Surrogate-model predictions

Within estimated HSE06, the Cu_Zn-Na_i complex in wurtzite ZnO is found to have a complex binding energy, Cu_Zn(0) + Na_i(+1) + e⁻ → Cu_Zn–Na_i(0) of 0.85 eV. Within ML-HSE06, Se occupying one P site with the Na-on-Ga substitution as its nearest neighbour in zinc-blende GaP (F-43m) is found to have a binding energy for E_F pinned at the conduction band's bottom of 1.15 eV. Within ML-predicted HSE06, a complex of Zn on the Zr site and Zn replacing a Zr atom in monoclinic ZrO2 is found to have a binding energy (positive if they attract) (Zn_Zr(-1) + Zn_Zr(-1) → Zn_Zr–Zn_Zr(-2)) of 1.04 eV. Within ML-HSE06, S at a site normally held by O directly beside F at an interstitial site in InGaZnO4 (P2/m) (an ordered alloy) is found to have a binding energy (positive if they attract) (between neutral defects) of 0.99 eV. Within ML-predicted HSE06, Zn on C's site next to interstitial C in cubic diamond (C) is found to have an energy released by the reaction Zn_C(+1) + C_i(+1) → Zn_C–C_i(+2) of 6.52 eV. Within ML-predicted HSE06, a single Sn atom replacing Ge paired with a vacancy on the Si sublattice at nearest-neighbour distance in SiGe, ordered as zinc blende (the real alloy is random) is found to have a binding energy for Sn_Ge(0) + v_Si(-1) → Sn_Ge–v_Si(-1) of 0.71 eV. Within ML-HSE06, a vacancy of O next to interstitial Li in monoclinic HfO2 is found to have an association energy for v_O(-1) + Li_i(+1) → v_O–Li_i(0) of 1.24 eV. Within surrogate HSE06, an extra, interstitial Mn atom beside Ga substituting for C in 4H-SiC (P63mc) is found to have an energy gain upon Ga_C(0) + Mn_i(+2) → Ga_C–Mn_i(+2) of 1.58 eV. Within ML-estimated HSE06, an extra, interstitial Cu atom beside Zr at an Al site in theta-Al2O3 (C2/m) is found to have a binding energy when E_F lies at the valence band's top of -1.27 eV. Ni at a Ge site paired with a vacant O site in rutile GeO2 was studied in surrogate HSE06, where its association energy for Ni_Ge(-2) + v_O(+2) → Ni_Ge–v_O(0) equals 2.56 eV. Within ML-predicted HSE06, the As_N-Zr_Al pair in wurtzite AlN is found to have a binding energy (positive if they attract) (Fermi level at the conduction band's bottom) of 0.69 eV. Within surrogate HSE06, Hf substituting for Si next to a vacant Si site in beta-Si3N4 is found to have a complex binding energy for total charge +1 of 1.46 eV. Within ML-HSE06, an oxygen atom at an interstitial site beside a beryllium interstitial in silicon is found to have a binding energy (attraction positive) for Be_i(0) + O_i(0) → Be_i–O_i(0) of 0.74 eV. A complex of an extra, interstitial H atom and a Li_i interstitial in litharge-type SnO was studied in ML-predicted HSE06, where its binding energy of the neutral pair equals -0.03 eV. Within ML-HSE06, the B_N-Hf_B pair in h-BN (P63/mmc) is found to have a neutral complex dissociation energy of 2.77 eV. Within estimated HSE06, the O monovacancy paired with Fe occupying one Cu site at nearest-neighbour distance in cuprite Cu2O is found to have a reaction energy gain for Fe_Cu(0) + v_O(0) → Fe_Cu–v_O(0) of 0.16 eV. Within ML-predicted HSE06, Sn on Hf's site next to interstitial vanadium (V, which isn't a vacancy) in HfSiO4 (I41/amd) is found to have a binding energy (positive if they attract) (Sn_Hf(0) + vanadium_i(+2) → Sn_Hf–vanadium_i(+2)) of 0.35 eV. Within ML-estimated HSE06, a nearest-neighbor pair of a Mn interstitial and O substituting for N in wurtzite GaN is found to have a binding energy associated with O_N(+1) + Mn_i(+2) → O_N–Mn_i(+3) of -1.32 eV. Na on the Ti sublattice immediately neighbouring the W_Ti substitutional defect in anatase TiO2 (I41/amd) was studied in estimated HSE06, where its binding energy (positive if they attract) (between neutral defects) equals 4.53 eV. Within ML-HSE06, a complex of Sn substituting for Si and the Be-on-Si substitution at nearest-neighbour separation in quartz (SiO2) (P3221) is found to have a binding energy (positive if they attract) (Be_Si(0) + Sn_Si(0) → Be_Si–Sn_Si(0)) of 0.82 eV. The first-neighbour pair formed by the Cu_i defect and Te occupying one S site in zinc-blende ZnS was studied in ML-estimated HSE06, where its E_B (neutral) equals 0.28 eV. Within ML-predicted HSE06, a single Ga atom replacing O next to an extra H atom between lattice sites in A-La2O3 is found to have a stabilization energy of the pair in Ga_O(-3) + H_i(-1) → Ga_O–H_i(-4) of 0.05 eV. A Fe_Hf substitution paired with the O vacancy in HfZrO4 (Pc) (an ordered alloy) was studied in estimated HSE06, where its energy gain upon Fe_Hf(+1) + v_O(+2) → Fe_Hf–v_O(+3) equals 0.31 eV. Within ML-estimated HSE06, B substituting for Ge next to a F atom at an interstitial site in Ge-I is found to have a complex binding energy for total charge -2 of -0.2 eV. A complex of a La_Y substitution and an Y atom at an interstitial site in cubic Y2O3 was studied in ML-predicted HSE06, where its complex binding energy with E_F at the conduction band's bottom equals 0.47 eV. An extra, interstitial hydrogen atom next to a Ni_i interstitial in rutile SnO2 (P42/mnm) was studied in surrogate HSE06, where its fixed-charge binding energy (q = +1) equals 0.35 eV. The Se vacancy directly beside F substituting for Se in cubic ZnSe was studied in ML-predicted HSE06, where its binding energy (positive if they attract) (F_Se(-1) + v_Se(0) → F_Se–v_Se(-1)) equals 0.85 eV. Within ML-predicted HSE06, the Mg_In-Be_i complex in c-In2O3 is found to have a binding energy with the Fermi level at the conduction band's bottom of 1.3 eV. Within ML-predicted HSE06, the nearest-neighbour configuration of substitutional Mn on the Ga site and Ag substituting for Ga in zinc-blende GaSb is found to have a pair binding energy (Ag_Ga(-2) + Mn_Ga(-1) → Ag_Ga–Mn_Ga(-3)) of -0.4 eV. Within ML-estimated HSE06, a complex of the As-on-Zr substitution and the Se_O substitutional defect at nearest-neighbour separation in ZrSiO4 (I41/amd) is found to have a binding energy (positive if they attract) (As_Zr(-3) + Se_O(0) → As_Zr–Se_O(-3)) of 0.99 eV. The Na_Ga-Mn_i complex in β-Ga2O3 was studied in ML-predicted HSE06, where its binding energy of the 0 complex equals 2.21 eV. The F_As-K_i complex in In0.5Ga0.5As, with In and Ga in alternate (001) planes (the real alloy is mostly random) was studied in ML-estimated HSE06, where its binding energy for all-neutral constituents equals 0.51 eV.